Learned estimates of DFT results for known or invented materials (not first-principles results):

CaMn2P2 in P-3m1, (0001) surface | ML-r²SCAN | E_ad of O using r²SCAN 0.1 eV